Estimated by a model fitted to DFT

Q: What does ML-r2SCAN+rVV10 give for Pm-3m LaZn(100) on F-43m CdTe(110) (remark: this method failed a lab check: work of separation)?
A: The work of separation is 1.6 J/m².

Task: estimate the ML-r2SCAN+rVV10 result for NiGe (001) deposited on AgAuF4 (112) (remark: this method failed a lab check: work of separation).
Answer: work of separation 1.4 J/m²

Task: estimate the ML-r2SCAN+rVV10 result for Al (111) deposited on PtTe2 (0001).
Answer: work of separation 0.7 J/m²

Task: estimate the ML-r2SCAN+rVV10 result for Ho (0001) deposited on InN (0001)A (remark: this method failed a lab check: work of separation).
Answer: work of separation 3.6 J/m²

Task: estimate the ML-r2SCAN+rVV10 result for CaTi2O4 (010) deposited on TiSe (10-10).
Answer: work of separation 1.3 J/m²

Q: What does ML-r2SCAN+rVV10 give for NbIr (100) deposited on Cu3TaSe4 (110) (remark: this method failed a lab check: work of separation)?
A: The work of separation is 2.3 J/m².

Q: What does ML-r2SCAN+rVV10 give for Fddd TiGe2(111) on Pnma CuSbS2(001) (remark: this method failed a lab check: work of separation)?
A: The work of separation is 0.6 J/m².

Task: estimate the ML-r2SCAN+rVV10 result for P6/mmm YB2(11-20) on C2/m MgV2O6(001) (remark: this method failed a lab check: work of separation).
Answer: work of separation 2.3 J/m²

Q: What does ML-r2SCAN+rVV10 give for Nb3Sn (100) deposited on KLaO2 (10-14) (remark: this method failed a lab check: work of separation)?
A: The work of separation is 1.4 J/m².

Task: estimate the ML-r2SCAN+rVV10 result for Fm-3m Co2FeAl(110) on Pna21 BiInO3(100) (remark: this method failed a lab check: work of separation).
Answer: work of separation 2 J/m²

Q: What does ML-r2SCAN+rVV10 give for Fm-3m LaTe(100) on I4/mmm Ba4Sb2O(001) (remark: this method failed a lab check: work of separation)?
A: The work of separation is 0.5 J/m².

Q: What does ML-r2SCAN+rVV10 give for MgB2 (10-11) deposited on KHgF3 (100) (remark: this method failed a lab check: work of separation)?
A: The work of separation is 3.5 J/m².